Machine-learning estimates, not calculations

- LaMg(110) [Pm$\bar{3}$m]/PtP$_2$(110) [Pa$\bar{3}$] junction: ML-predicted r2SCAN+rVV10 (remark: this method failed a lab check: work of separation) work of separation 2.99 J/m²
- YGa$_2$(0001) [P6/mmm]/V$_2$MoO$_8$(010) [Cmm2] junction: ML-predicted r2SCAN+rVV10 (remark: this method failed a lab check: work of separation) work of separation 5.28 J/m²
- Fd-3m Bi2Ir2O7(111) on Pm-3m MgAu(111): ML-predicted r2SCAN+rVV10 work of separation 2.45 J/m²
- Pt$_2$Ge(10$\bar{1}$0) [P$\bar{6}$2m]/Pd$_3$Te$_2$(010) [Cmcm] junction: ML-predicted r2SCAN+rVV10 work of separation 2.37 J/m²
- CaSnF$_6$(01$\bar{1}$2) [R$\bar{3}$]/CdSe(110) [F$\bar{4}$3m] junction: ML-predicted r2SCAN+rVV10 work of separation 0.46 J/m²
- NbIr(100) [P4/mmm]/W(111) [Im$\bar{3}$m] junction: ML-predicted r2SCAN+rVV10 work of separation 6.12 J/m²
- Pt$_2$B(0001) [P6$_3$/mmc]/ZrTe$_2$(0001) [P$\bar{3}$m1] junction: ML-predicted r2SCAN+rVV10 work of separation 1.25 J/m²
- FePt(101) [P4/mmm]/Ca(110) [Fm$\bar{3}$m] junction: ML-predicted r2SCAN+rVV10 work of separation 2.55 J/m²
- Ag(001) deposited on LiNbO$_3$(11$\bar{2}$0): ML-predicted r2SCAN+rVV10 (remark: this method failed a lab check: a work of adhesion's change between two substrates) work of separation 0.7 J/m²
- CaAg(010) [Cmcm]/Na$_2$Se(111) [Fm$\bar{3}$m] junction: ML-predicted r2SCAN+rVV10 (remark: this method failed a lab check: work of separation) work of separation 0.57 J/m²
- Mo$_3$B$_2$(201) [P4/mbm]/PdCoO$_2$(01$\bar{1}$2) [R$\bar{3}$m] junction: ML-predicted r2SCAN+rVV10 work of separation 3.16 J/m²
- Zr(0001) deposited on corundum-structured Ga$_2$O$_3$(11$\bar{2}$0): ML-predicted r2SCAN+rVV10 (remark: this method failed a lab check: a work of adhesion's change between two substrates) work of separation 3.97 J/m²